Estimated by a model fitted to DFT

With ML-predicted HSE06, we obtain for substitutional Al complexed with substitutional Au (Al_Si–Au_Si) in diamond cubic silicon [Fd-3m] a complex binding energy (positive means attraction) for Al_Si⁻¹ + Au_Si⁻¹ -> (Al_Si-Au_Si)⁻² of 0.31 eV.
Calculations on an interstitial F atom complexed with an interstitial Mn atom (F_i–Mn_i) in germanium-I with ML-estimated HSE06 yield a complex binding energy (positive means attraction) for Fermi level at the valence band maximum of 0.71 eV.
With surrogate HSE06, we obtain for Ti incorporated on the Si sublattice complexed with Ti incorporated on the Si sublattice (Ti_Si–Ti_Si) in beta-silicon nitride [P6_3/m] a complex binding energy (positive means attraction) for Fermi level at the conduction band minimum of -1 eV.
With estimated r²SCAN, we obtain for interstitial Br diffusion in rhombohedral lanthanum aluminate (1+ charge state) a migration barrier of 1.5 eV.
With ML-r²SCAN, we obtain for interstitial Ge diffusion in wurtzite beryllium oxide (neutral charge state) a migration barrier of 0.87 eV.
Calculations on Cl incorporated on the C sublattice complexed with In incorporated on the C sublattice (Cl_C–In_C) in 4H-silicon carbide [P6_3mc] with ML-estimated HSE06 yield a complex binding energy (positive means attraction) for Cl_C⁺² + In_C⁻¹ -> (Cl_C-In_C)⁺¹ of 1.1 eV.
With ML-predicted HSE06, we obtain for B on Si's site next to interstitial N in α-quartz SiO2 [P3221] a complex binding energy (positive means attraction) for B_Si⁰ + N_i⁺² -> (B_Si-N_i)⁺² of 2.66 eV.
With ML-HSE06, we obtain for Mo on Ga's site next to Zn on Ga's site in β-Ga2O3 [C2/m] (remark: shallow levels aren't counted) an acceptor ionization energy (0/-1) of 3.6 eV.
Calculations on interstitial Pd diffusion in tetragonal zirconia (1+ charge state) with estimated r²SCAN yield a migration barrier of 1.73 eV.
Calculations on As on C's site next to interstitial Li in C [Fd-3m] with estimated HSE06 (remark: shallow levels aren't counted) yield a (+1/0) level relative to the valence band maximum of 2.81 eV.
With ML-estimated HSE06, we obtain for a Si vacancy complexed with an interstitial Mn atom (V_Si–Mn_i) in zinc-blende SiGe (an ordered alloy) a complex binding energy (positive means attraction) for V_Si⁰ + Mn_i⁺¹ -> (V_Si-Mn_i)⁺¹ of 1.92 eV.
With surrogate HSE06, we obtain for F on O's site next to interstitial Al in alpha-Al2O3 [R-3c] (remark: shallow levels aren't counted) a (+4/+2) level relative to the valence band maximum of 5.08 eV.
Calculations on Al incorporated on the Hf sublattice complexed with an interstitial Be atom (Al_Hf–Be_i) in baddeleyite-type hafnium oxide with estimated HSE06 (remark: shallow levels aren't counted) yield a (+1/-1) level relative to the valence band maximum of 4.72 eV.
Calculations on N incorporated on the Sb sublattice complexed with an interstitial Cu atom (N_Sb–Cu_i) in zinc-blende gallium antimonide with ML-HSE06 (remark: shallow levels aren't counted) yield a (0/-1) level's depth below the conduction band minimum of 0.11 eV.
Calculations on an interstitial Mn atom complexed with an interstitial Ni atom (Mn_i–Ni_i) in 2H-molybdenum disulfide [P6_3/mmc] with ML-predicted HSE06 yield a complex binding energy (positive means attraction) for Mn_i⁺¹ + Ni_i⁰ -> (Mn_i-Ni_i)⁺¹ of 0.25 eV.
With estimated HSE06, we obtain for As on N's site next to interstitial F in wurtzite GaN [P63mc] (remark: shallow levels aren't counted) a (+3/+2) level relative to the valence band maximum of 0.26 eV.
With ML-predicted HSE06, we obtain for As incorporated on the N sublattice complexed with K incorporated on the Si sublattice (As_N–K_Si) in sinoite (disilicon dinitride oxide) a complex binding energy (positive means attraction) for neutral defects of 3.04 eV.
With ML-predicted HSE06, we obtain for N incorporated on the Te sublattice complexed with an interstitial Mn atom (N_Te–Mn_i) in cubic zinc telluride a complex binding energy (positive means attraction) for N_Te⁻¹ + Mn_i⁺¹ -> (N_Te-Mn_i)⁰ of 1 eV.
With ML-estimated HSE06, we obtain for Re incorporated on the Hf sublattice complexed with a Si-on-Hf antisite defect (Re_Hf–Si_Hf) in zircon-type hafnium silicate a complex binding energy (positive means attraction) for Re_Hf⁻¹ + Si_Hf⁻² -> (Re_Hf-Si_Hf)⁻³ of 0.09 eV.
Calculations on Sb incorporated on the La sublattice complexed with Zr incorporated on the La sublattice (Sb_La–Zr_La) in hexagonal lanthanum oxide with ML-predicted HSE06 (remark: shallow levels aren't counted) yield a (-1/-3) level relative to the valence band maximum of 4.85 eV.
With surrogate HSE06, we obtain for C incorporated on the O sublattice complexed with an O vacancy (C_O–V_O) in rutile (titanium dioxide) (remark: shallow levels aren't counted) a (0/-2) level relative to the valence band maximum of 3.31 eV.
Calculations on an O-on-In antisite defect complexed with a Ga vacancy (O_In–V_Ga) in InGaZnO4 (IGZO) [P2/m] (an ordered alloy) with surrogate HSE06 (remark: shallow levels aren't counted) yield a (-1/-2) level relative to the valence band maximum of 1.68 eV.
Calculations on F migration by the interstitial mechanism in NiSi2 [Fm-3m] (fluorite-type) with ML-r²SCAN yield a migration barrier of 0.72 eV.
Calculations on interstitial Te diffusion in zinc-blende gallium arsenide (1+ charge state) with surrogate r²SCAN yield a migration barrier of 1.01 eV.